Estimates for ideal, clean interfaces

Crystal	Theory	Remark	Work of separation [J m⁻²]
trigonal TiSe2(0001) covered by hexagonal VB2(10-12)	surrogate r2SCAN+rVV10	-	1.49
cubic LaSn3(110) covered by cubic YPt3(110)	surrogate r2SCAN+rVV10	-	3.29
tetragonal K2MgH4(001) covered by tetragonal TiAlN2(001) [rock salt (100)]	surrogate r2SCAN+rVV10	this method failed a lab check: work of separation	0.88
tetragonal PbTiO3(100) covered by cubic Co2MnSi(111)	surrogate r2SCAN+rVV10	this method failed a lab check: work of separation	2.09
tetragonal Cu2CdSnS4(001) covered by cubic FeS2(100)	surrogate r2SCAN+rVV10	-	0.84
P4/nmm SrHCl(001) on F-43m CuBr(100)	surrogate r2SCAN+rVV10	-	0.4
I4/mcm Nb5Si3(101) on R-3m PtCoO2(0001)	surrogate r2SCAN+rVV10	-	6.34
Cu3Au(111) on a NbC(001) substrate	surrogate r2SCAN+rVV10	this method has passed no lab check, and failed one on pairs that react	2.14
P-31c Ti6O(0001) on Pnma Ru4Si3(010)	surrogate r2SCAN+rVV10	-	5.15
monoclinic Y2SiO5(10-1) covered by orthorhombic CuTe(001)	surrogate r2SCAN+rVV10	this method failed a lab check: work of separation	0.28
cubic LuRh2(100) covered by tetragonal PaAs2(001)	surrogate r2SCAN+rVV10	-	2.82
Ir(001) on a Mo-ended MoB2(0001) substrate	surrogate r2SCAN+rVV10	this method has passed no lab check, and failed one on pairs that react	6.56
C15 NdMg2(100) covered by tetragonal TiAl(001)	surrogate r2SCAN+rVV10	-	2.79
Au(111) on CaWO4(112) (scheelite structure)	surrogate r2SCAN+rVV10	this method failed a lab check: a work of adhesion's change between two substrates	0.49
Pmn21 Ag3PS4(010) on I-42d CuGaSe2(101)	surrogate r2SCAN+rVV10	-	0.36
orthorhombic ScAlN2(100) [wurtzite (11-20)] covered by delafossite PtCoO2(11-20)	surrogate r2SCAN+rVV10	this method failed a lab check: work of separation	2.13
cubic Nb3Al2C(100) covered by tetragonal Hf3Te2(001)	surrogate r2SCAN+rVV10	-	1.27
orthorhombic SrRuO3(100) covered by monoclinic Pt5Se4(001)	surrogate r2SCAN+rVV10	-	1.38
tetragonal HfH2(112) covered by tetragonal TaMoN(001)	surrogate r2SCAN+rVV10	-	2.13
P21212 Pd7Se4(010) on Amm2 BaTiO3(100)	surrogate r2SCAN+rVV10	this method failed a lab check: work of separation	1.1
AlB2-type ThNi2(10-10) covered by tetragonal TiAlN2(001) [rock salt (100)]	surrogate r2SCAN+rVV10	-	3.3
pyrochlore Ca2Ta2O7(100) covered by hexagonal WC(10-10)	surrogate r2SCAN+rVV10	this method failed a lab check: work of separation	1.09
perovskite GdGaO3(100) covered by cubic LaZn(110)	surrogate r2SCAN+rVV10	this method failed a lab check: work of separation	1.91
fcc Al(111) covered by hexagonal BaAg5(11-21)	surrogate r2SCAN+rVV10	-	1.76
trigonal Ti2O(0001) covered by rhombohedral PdCoO2(0001)	surrogate r2SCAN+rVV10	-	7.42
fcc Rh(111) covered by fcc Pb(111)	surrogate r2SCAN+rVV10	-	2.83
trigonal TiS2(0001) covered by orthorhombic CoGe2(110)	surrogate r2SCAN+rVV10	this method failed a lab check: work of separation	1.25
rhombohedral KDyS2(10-14) covered by rhombohedral Ni3Se2(10-11)	surrogate r2SCAN+rVV10	this method failed a lab check: work of separation	0.91
P41212 MgAs4(100) on Pca21 Bi2MoO6(100)	surrogate r2SCAN+rVV10	-	0.71
delafossite CuCrO2(1-102) covered by hexagonal InN(11-20)	surrogate r2SCAN+rVV10	-	1.51
hexagonal NbN(10-10) covered by A15 Nb3Te(110)	surrogate r2SCAN+rVV10	-	3.71
Ni(001) on V2O5(001) (shcherbinaite structure)	surrogate r2SCAN+rVV10	this method failed a lab check: a work of adhesion's change between two substrates	1.34